Estimates, from a fitted model

Columns: ML-estimated bulk modulus [gigapascals]; ML-estimated hardness H [gigapascals]
AlRbSe2 (aluminum rubidium selenide) | 19.1 1.0
Fe2(SO3)3 | 41.0 3.6
TiS1.9Se0.1 | 46.8 1.7
SmFeS3 | 81 3.3
Re2O (rhenium oxide) | 340 13
Si2Ru | 199 12
Ba3TeSb2S9 | 28.3 1.7
RbFeH4 | 20.9 1.7
Ni0.94Cu0.06O (nickel copper oxide) | 184 6.1
Al6Zn3Ge2Te12S4 | 34.8 2.8
Sr2NiGe2Se7 | 38.0 2.4
Gd9MnNb3CoO24 | 150 7.9
Ge0.97Si0.03O2 | 73 10
intermetallic Pt0.75Pd0.25 | 262 0.74
Ti0.96Zr0.04B1.97 (titanium zirconium boride) (P6/mmm) | 249 26
intermetallic LaMnIn5 | 61 1.9
Mn1.18Fe1.77Ga | 113 4.8
Ir0.6164Y0.0536S2 (iridium yttrium sulfide) | 108 9
Tl0.9Ge0.1 (Fm-3m) | 34.7 0.38
Hf2O (hafnium oxide) (I4/mcm) | 189 10
Mg3Sb1.98Te0.02 | 38.9 0.61
intermetallic YPtCo4 (F-43m) | 153 5.3
MgTaAu6O12 (magnesium tantalum gold oxide) (I41/acd) | 120 7.1
Nb2NiPRh3 | 245 9
CsHoSe2 (cesium holmium selenide) | 39.5 1.6
CeNi4Sb12 (cerium nickel antimonide) | 87 4.8
SnTe0.18Se0.82 | 40.2 0.8
Sn2Ge (tin germanide) | 54 3.4
Mo3Pt2N (molybdenum platinum nitride) | 376 10
In2Ti2O7 (indium titanium oxide) (Fd-3m) | 216 12
Lu0.4Ce0.6VO4 (lutetium cerium vanadium oxide) | 129 8
TeI2 | 13.0 0.74